Predictions of a model fitted to DFT

Formula, Space group, Functional, Resistivity times mean free path [×10⁻¹⁶ Ω m²]
SrMg2SnGe, I4mm, ML-DFT-r2SCAN, 34.4
Y2RhAl8, P4/mmm, ML-DFT-r2SCAN, 17.4
K2In9Si3Pd2Pb4, P321, ML-DFT-r2SCAN, 35.2
Sr2Rh4Zn3In, P-4m2, ML-DFT-r2SCAN, 21.1
DyTmSi2Ni4Pt4, P1, ML-DFT-r2SCAN, 20.6
PdCu2IrZn, C2/m, ML-DFT-r2SCAN, 12.8
SnZr4N5, Immm, ML-DFT-r2SCAN, 12.8
La2ScZn2, C2/m, ML-DFT-r2SCAN, 27.6
Zr4La, Cc, ML-DFT-r2SCAN, 22.5
VRu2B, P2_1/c, ML-DFT-r2SCAN, 22.3
Hf6In2N, P-3m1, ML-DFT-r2SCAN, 25.8
Ti2CuZn6, Cmmm, ML-DFT-r2SCAN, 17.2